Q: What does ML-r2SCAN+rVV10 give for AgHgInTe3 [P-3]?
A: The compression modulus is 34.9 GPa.

Task: estimate the ML-r2SCAN+rVV10 result for MoSn8Pb7Te16 [Fmm2, no. 42].
Answer: compression modulus 40.2 GPa

Q: What does ML-r²SCAN give for In4AlSi [C2/c]?
A: The compression modulus is 46.6 GPa.

Task: estimate the ML-r²SCAN result for barium zirconium selenide [Pnma, no. 62].
Answer: compression modulus 50.8 GPa

Q: What does ML-r²SCAN give for ordered BaMg0.75Zn0.25 [P-31m, no. 162]?
A: The compression modulus is 16.3 GPa.

Task: estimate the ML-r2SCAN+U+rVV10 result for MnVSnH8C2O7 [C2/m, no. 12].
Answer: compression modulus 28.5 GPa

Q: What does ML-r²SCAN give for Al6InTe9IrSe3 [P1, no. 1]?
A: The compression modulus is 27.3 GPa.

Task: estimate the ML-r²SCAN result for V6Ga2N [I4/mmm].
Answer: compression modulus 170 GPa